At the ML-r²SCAN+rVV10 level, a-(Ta2O5)0.225(ZnO)0.425(SnO2)0.325(In2O3)0.025 (remark: a learned potential made the glass) shows a material density of 7.05 g cm⁻³.
At the ML-r²SCAN+rVV10 level, a-(WO3)0.56(SiO2)0.44 (remark: a learned potential made the glass) shows a material density of 4.24 g cm⁻³.
At the ML-r²SCAN+rVV10 level, a-Ge40Sb4Te19Se37 (at.%) (remark: a learned potential made the glass) shows a material density of 4.96 g cm⁻³.
According to ML-r²SCAN+rVV10, a-(Ta2O5)0.515(BaO)0.485 (remark: a learned potential made the glass) has a material density of 6.99 g cm⁻³.
According to ML-r²SCAN+rVV10, a-Ge19As21Te60 (at.%) (remark: a learned potential made the glass) has a material density of 5.32 g cm⁻³.
At the ML-r²SCAN+rVV10 level, a-Ta35Ge44S21 (at.%) (remark: a learned potential made the glass) shows a material density of 9.15 g cm⁻³.
According to ML-r²SCAN+rVV10, a-Ta19Si40Te32S9 (at.%) (remark: a learned potential made the glass) has a material density of 5.55 g cm⁻³.
At the ML-r²SCAN+rVV10 level, amorphous Sn66Zr23Ge11 oxide (remark: a learned potential made the glass) shows a material density of 6.07 g cm⁻³.